ML estimates.

crystal  functional  remark  Schottky barrier to the valence band [eV]
Fm-3m VN(100) on Fm-3m PbSe(100)  ML-r2SCAN+rVV10 with HSE06 band edges  this method failed a lab check  0.79
P4132 Mo3Al2C(100) on P6322 BaAl2O4(0001)  ML-r2SCAN+rVV10 with HSE06 band edges  this method failed a lab check  4.30
ZnO(11-20) [P63mc] contacted by Ir(111) [Fm-3m]  ML-r2SCAN+rVV10 with HSE06 band edges  this method failed a lab check  2.15
CaF2(110) [Fm-3m] contacted by Sb2Te(0001) [P-3m1]  ML-r2SCAN+rVV10 with HSE06 band edges  this method failed a lab check  4.64
Cmcm Pd3Te2(010) on Fm-3m CdF2(110)  ML-r2SCAN+rVV10 with HSE06 band edges  this method failed a lab check  4.23
Dy2O3(110) [Ia-3] contacted by AuSn(10-10) [P63/mmc]  ML-r2SCAN+rVV10 with HSE06 band edges  this method failed a lab check; 4f levels left out  3.52
PbTiO3(100) [P4mm] contacted by YGe(001) [Cmcm]  ML-r2SCAN+rVV10 with HSE06 band edges  this method failed a lab check  2.67
NaI(100) [Fm-3m] contacted by YSi(111) [Cmcm]  ML-r2SCAN+rVV10 with HSE06 band edges  this method failed a lab check  3.18
P63/mmc Ti3Al(10-10) on P4/nmm ThOTe(001)  ML-r2SCAN+rVV10 with HSE06 band edges  this method failed a lab check  0.80
RbMnF3(110) [Pm-3m] contacted by Ti3Al(0001) [P63/mmc]  ML-r2SCAN+rVV10 with HSE06 band edges  this method failed a lab check  3.41
RbYS2(10-14) [R-3m] contacted by HoTe(100) [Fm-3m]  ML-r2SCAN+rVV10 with HSE06 band edges  this method failed a lab check; 4f levels left out  2.91
HfO2(210) [Pca21] contacted by NbSe2(0001) [P63/mmc]  ML-r2SCAN+rVV10 with HSE06 band edges  this method failed a lab check  1.82